Task: estimate the ML-r²SCAN+rVV10 with HSE06 band edges result for Ta(110) on AlPO4(10−12) (berlinite structure).
Answer: electron injection barrier 2.82 eV

Q: What does ML-r2SCAN meta-GGA give for BaGeSeF4 (Pbcm)?
A: The high-frequency relative permittivity is 3.08.

Task: estimate the ML-r²SCAN+rVV10 with HSE06 band edges result for Pnna BiTaO4(010) on P212121 BeO2H2(011).
Answer: Ev(BiTaO₄) - Ev(BeO₂H₂) 2.15 eV

Q: What does ML-r2SCAN meta-GGA give for Cr4Al13 (P-4m2)?
A: The shear modulus is 78 GPa.

Task: estimate the ML-r2SCAN meta-GGA result for Al₂Li₂Sm (I4/mmm).
Answer: room-temperature resistivity 20.6 μΩ-cm

Q: What does ML-r²SCAN+rVV10 with HSE06 band edges give for the PbTiO₃ (100) (P4mm)/ZnF₂ (100) (P4₂/mnm) heterointerface?
A: The Ev(PbTiO₃) - Ev(ZnF₂) is 2.95 eV.

Task: estimate the ML-r²SCAN+rVV10 with HSE06 band edges result for ScAl₃N₄ (010) (Cm) [wurtzite (11-20)] with a Ti₂InN (0001) (P6₃/mmc) overlayer (remark: this method failed a lab check).
Answer: electron injection barrier 1.71 eV

Q: What does ML-r2SCAN meta-GGA give for AlPd₂NiSi₂ (Pnma)?
A: The plasma frequency is 4.71 eV.

Q: What does ML-HSE06 hybrid DFT give for tricalcium tungstate (R3̄)?
A: The high-frequency relative permittivity is 3.51.

Q: What does ML-r²SCAN+rVV10 give for amorphous B:H (75 at.% B and 25 at.% H, density 1.476 g/cm³) (remark: a learned potential made the glass)?
A: The formation energy per atom (E_form) is 0.14 eV/atom.

Task: estimate the ML-r²SCAN+rVV10 with HSE06 band edges result for P63/mmc Hf(0001) on I-42d CdGeAs2(101) (remark: this method failed a lab check).
Answer: electron injection barrier 0.19 eV

Task: estimate the ML-r2SCAN meta-GGA result for SiO₂/HfO₂ (amorphous, oxide dipole layer with Na/Sr = 75/25) (remark: a learned potential made the glass; this method failed a lab check; the HfO2 is largely crystalline).
Answer: change in threshold voltage -1.528 V

Task: estimate the ML-HSE06 hybrid DFT result for Sr4Bi11 (P-1).
Answer: estimated energy gap 0.00 eV

Task: estimate the ML-r²SCAN with HSE06 band edges result for the Fe_{Mg} defect in wurtz-stannite MgCu₂SiSe₄ (remark: further charges may be stable).
Answer: (0/−) CTL above the VBM 1.81 eV

Task: estimate the ML-HSE06 hybrid DFT result for AgCaVO4 (R3m).
Answer: high-frequency relative permittivity 3.73

Task: estimate the ML-HSE06 hybrid DFT result for Ba3H6RuO (P4/mbm).
Answer: high-frequency relative permittivity 4.24

Task: estimate the ML-r2SCAN meta-GGA result for amorphous Si–Al–Ta–O–N (18.7 at.% Si, 16.4 at.% Al, 3.1 at.% Ta, 45.7 at.% O and 16.1 at.% N) (remark: a learned potential made the glass).
Answer: estimated band gap including tail states 3.15 eV

Task: estimate the ML-r²SCAN+rVV10 result for two-layer TaNiTe₅ (remark: this method failed a lab check).
Answer: interfacial work of separation 0.347 J/m²

Task: estimate the ML-r²SCAN+rVV10 with HSE06 band edges result for Zn (0001) bonded to SnO₂ (100).
Answer: electron injection barrier -0.60 eV

Q: What does ML-r²SCAN+rVV10 give for C₂H₆CuISe (P2₁/c)?
A: The shear modulus is 6.3 GPa.

Q: What does ML-r²SCAN with hybrid band edges give for amorphous La₀.₇Y₀.₃O₁.₂₉N₀.₁₄/4H-SiC (remark: a learned potential made the glass; this method failed a lab check)?
A: The Ec(La₀.₇Y₀.₃O₁.₂₉N₀.₁₄) - Ec(4H-SiC) is -0.05 eV.

Q: What does ML-r²SCAN+rVV10 give for P8H6Br2N2S (Pca21)?
A: The estimated energy gap is 2.82 eV.

Q: What does ML-r2SCAN meta-GGA give for Sc₂Ge₃TiN₆ (C2/m)?
A: The estimated energy gap is 0.12 eV.

Q: What does ML-r2SCAN meta-GGA give for Ni₆Cu₉Zr₈Mg (I4/mmm)?
A: The plasma frequency is 2.76 eV.